These notes report only estimates from a machine-learned model of what the named methods would give, not calculations or measurements. Some random noise has been added.

Note on an interstitial lithium atom at an interface site in the Pt₂Si (ThH2 type)/Si (110) stack (remark: an idealized interface): best-site segregation energy with ML-predicted DFT-r2SCAN is -0.43 eV.
For the interface segregation energy for substitutional bismuth on the Si site at the plane of contact between La₂Ni₃ and Si (001) (remark: an idealized interface), the ML-predicted DFT-r2SCAN value is -1.7 eV.
The ML-predicted DFT-r2SCAN data give the bulk-to-interface transfer energy (dopant energy at the best interface site minus that in the semiconductor) for the arsenic-on-Si substitution at the buried interface of WNi₄ (relaxed from COD 1523560)-covered Si (110) (remark: an idealized interface) as about -0.6 eV.
Turning to a single indium atom replacing Si at the interface between amorphous Ga₂O₃ and Si (001) (remark: an idealized interface; a learned potential made the glass), the ML-predicted DFT-r2SCAN dopant segregation energy amounts to -0.2 eV.
In the case of the Se_Ge–Mn_Ge center in diamond-cubic Ge (#227), the binding energy (positive if they attract) (between neutral defects) from ML-predicted DFT-HSE06 is about 2.26 eV.
[ML-predicted DFT-r2SCAN] The best-site segregation energy (interface minus semiconductor interior) for ZrNi₂Si₂ on Si (001) with tin on the Si sublattice at the interface (remark: an idealized interface) is about -0.6 eV.
For interstitial manganese at the LaCu₂/Si (111) interface (remark: an idealized interface), the energy of segregation (dopant at the optimal interface site minus dopant in the semiconductor) at the ML-predicted DFT-r2SCAN level of theory is -1.12 eV.
Going by ML-predicted DFT-r2SCAN, the bulk-to-interface segregation energy for one sodium atom in an interstitial position at the interface of Si (110) with an overlayer of Ca (fcc) (remark: an idealized interface) should be about -1.7 eV.
For a system consisting of vanadium at an interstitial site at the interface that SiGe (110) forms with Zn (hcp) (remark: an idealized interface), the ML-predicted DFT-r2SCAN dopant segregation energy (positive if the dopant prefers the semiconductor interior to every interface site) is -1.6 eV.
We report the ML-predicted DFT-r2SCAN impurity-modified work of separation for Al₃Sc (111)/C49-type TiSi₂ (010) with nitrogen at 0.44 monolayer coverage between film and substrate (remark: not checked against measurements) as 1.48 J m-2.
What does ML-predicted DFT-HSE06 give for the trapping energy (energy released when the neutral cluster binds one more neutral interstitial) of Si containing the fluorine interstitial attached to a vacant site bordered by four C in substitutional positions? about 1.25 eV.
As for an interstitial fluorine atom at the interface of amorphous Al₂O₃ on Si₃Ge (001) (remark: an idealized interface; a learned potential made the glass), the interface segregation energy (referenced to the dopant inside the semiconductor, negative if the best interface site attracts it) with ML-predicted DFT-r2SCAN comes out at about -2.6 eV.
ML-predicted DFT-HSE06 binding energy E$_{b}$ (neutral defects, positive if bound) for a defect pair of a substitutional Be impurity and a substitutional Fe impurity in germanium: about 0.1 eV.
